Rough figures, taken from calculations and perturbed at random.

With approximate r2SCAN+rVV10 with HSE06 band edges, the hole barrier from HfSSe into PtS2 for PtS2/HfSSe bilayer (remark: this method failed a lab check: barrier for holes) is 0.54 eV.
In approximate HSE06 + SOC, the electron barrier from Hg0.5Mg0.5Te into Hg0.1875Mg0.8125Te associated with HgxMg1−xTe (x = 0.5)/HgxMg1−xTe (x = 0.1875) on CdTe(001) is 0.6 eV.
Approximate r2SCAN+rVV10 with HSE06 band edges hole barrier from InSb into KAuO2 for InSb (110) (F-43m) on top of KAuO2 (011) (Pmmm): 3.1 eV.
With approximate r2SCAN+rVV10 with HSE06 band edges, the hole barrier from MoS2 into YOBr for YOBr/MoS2 bilayer (remark: this method failed a lab check: barrier for holes) is about 1.7 eV.
When Mg vacancy in MgO (Fm-3m) is treated with approximate PBE0, the (-/0) charge transition level above the VBM is 1.02 eV.
Checked the approximate r2SCAN migration barrier along [0 0 1] for Fe hopping between interstitial positions in β-trisilicon tetranitride (P63/m, no. 176, charge state 0, unpaired electrons: 2) and got 0.2 eV.
Estimated migration barrier along [0 1 0] for O hopping between interstitial positions in orthorhombic nickel monosilicide (Pnma, no. 62) (approximate r2SCAN): about 0.4 eV.
Our approximate PBE0 estimate of the (4-/2-) charge transition level above the VBM for the Ge–F complex (Ge(La)–F(O)) in A-type lanthanum sesquioxide (remark: the host may rearrange around F_O–Ge_La(-2)) is about 5.11 eV.
At the approximate r2SCAN+rVV10 with HSE06 band edges level, the electron barrier from In2Se3-oct into BiOCl for BiOCl/In2Se3-oct bilayer is 0.80 eV.
In the case of boron replacing silicon at site 1 (surrounded by 1 Ge and 3 Si) in atomic layer 3 of sample 3 of an amorphous Ti0.33(Si,Ge)0.67 contact on Si0.5Ge0.5, the impurity segregation energy from the bulk from approximate r2SCAN (VASP, relaxed) is -0.21 eV.
The electron barrier from HfS2 into PtSSe obtained with approximate r2SCAN+rVV10 with HSE06 band edges for PtSSe/HfS2 bilayer is about 1.00 eV.
